# A fitted model's guesses for materials that may not exist

Q: What does ML-HSE06 hybrid DFT give for Sr₆YRuB₆O₁₈ (P-1, #2)?
A: The refractive index is 1.77.

Q: What does ML-HSE06 hybrid DFT give for Al₆Y₂Te₂S₇ (Immm, #71)?
A: The refractive index is 2.41.

Q: What does ML-HSE06 hybrid DFT give for AgPdBF₆ (P1, #1)?
A: The refractive index is 1.573.

Task: estimate the ML-r2SCAN meta-GGA result for NaSn₂V₃O₁₂ (R-3, #148).
Answer: refractive index 1.86

Task: estimate the ML-r2SCAN meta-GGA result for ZnCaOSe (P6₃mc, #186).
Answer: refractive index 2.23

Task: estimate the ML-r2SCAN+U and HSE06 result for GaMoO4 (P21/c).
Answer: refractive index 2.42

Task: estimate the ML-HSE06 hybrid DFT result for PdK₂H₆ (Fm-3m, #225).
Answer: refractive index 1.663

Q: What does ML-r2SCAN and r2SCAN+rVV10 give for ZnAg₂SiTe₃S (Cm, #8)?
A: The refractive index is 2.91.